C12H6I4O2Mn (space group Pc, monoclinic) by ML-r2SCAN+rVV10 => rate of change of the band gap with pressure -81 meV/GPa
BaAs6O4(SbO4)4 (space group P-1) by ML-r²SCAN => rate of change of the band gap with pressure 4 meV/GPa